Values estimated by a neural network for materials that may not exist (not first-principles results):

## Cr2 Pt1 Se1 V1 (No. 123)
ML-r2SCAN results
unscreened intraband plasma energy: 3.51 eV